# ML estimates for real and hypothetical materials (not first-principles results)

According to ML-r2SCAN, the (100) surface of LaRuGeN (P4/nmm) has a direction-averaged surface stress (tensile positive) of 0.56 N/m.